Crystal & Space group & Theory & Remark & Highest zone-center phonon frequency [cm-1] \\
\hline
Mg$_{3}$Ta$_{2}$N$_{4}$ & P2$_{1}$/m, no. 11 & ML-r2SCAN & without LO-TO splitting & 717 \\